| formula | space group | theory | elastic anisotropy index Aᵁ |
|---|---|---|---|
| La2Cr3Co3Cu2O2 | Cm | ML-r2SCAN meta-GGA | 0.37 |